Surrogate-model predictions

[ML-predicted r2SCAN+rVV10] W(111) [Im-3m]/VRh3(110) [Pm-3m] junction: interface separation energy = 6.07 J m-2
[ML-predicted r2SCAN+rVV10] KLaO2(0001) [R-3m]/Sr2PdO3(001) [Immm] junction: interface separation energy = 0.28 J m-2
[ML-predicted r2SCAN+rVV10] Rh(111) [Fm-3m]/GeSe(001) [Pnma] junction (remark: this method failed a lab check: work of separation): interface separation energy = 1.94 J m-2
[ML-predicted r2SCAN+rVV10] P63mc GaN(10-10) on C2/m GaTe(20-1): interface separation energy = 0.32 J m-2